These calculated values have been blurred a little, so none is exact

Compound  Symmetry  System  Method  Remark  Result
4H-silicon carbide  -  Sc_Si–Si_C center  approximate HSE06  Sc_Si–Si_C(+4) may not be converged  (4+/3+) defect level below the bottom of the conduction band 3.07 eV
monoclinic hafnium oxide  #14  Si_Hf–Va_O center  approximate HSE06  -  (2+/0) defect level above the top of the valence band 4.07 eV